A fitted model's guesses for real and hypothetical materials (not calculations):

## Ge2 Sr3 Zn1 in Ibam, at 300 K
ML-r2SCAN meta-GGA results
phonon thermal conductivity of the isotopically pure crystal: 1.44 W/m·K

## Cu8 S12 Si2 Ti1 Tl2 in P422
ML-r2SCAN meta-GGA results
direction-averaged phonon thermal conductivity of the isotopically pure crystal at room temperature from the Boltzmann transport equation with r2SCAN: 0.45 W/m·K

## Cu2 Mg1 Si1 Te4 in I-4, at 300 K
ML-r²SCAN+rVV10 results
phonon thermal conductivity of the isotopically pure crystal: 5.9 W/m·K

## Cd1 Cu2 Se2 Sn1 Te2 in C2, at 300 K
ML-r²SCAN+rVV10 results
phonon thermal conductivity of the isotopically pure crystal: 4.1 W/m·K

## Cs2Rb2ZnHgCl16 in I222, temperature: 300
ML-r²SCAN+rVV10 results
direction-averaged phonon thermal conductivity of the isotopically pure crystal at room temperature from the Boltzmann transport equation with r2SCAN: 0.273 W/m·K

## Hf1 O8 U2 in C2/c
ML-r²SCAN+rVV10 results
direction-averaged phonon thermal conductivity of the isotopically pure crystal at room temperature from the Boltzmann transport equation with r2SCAN: 4.7 W/m·K

## MnZrF6 in P-1, at 300 K
ML-r²SCAN+U results
phonon thermal conductivity of the isotopically pure crystal: 1.46 W/m·K

## As4 In4 Mg4 S1 Te3 in Imm2
ML-r2SCAN meta-GGA results
direction-averaged phonon thermal conductivity of the isotopically pure crystal at room temperature from the Boltzmann transport equation with r2SCAN: 7.2 W/m·K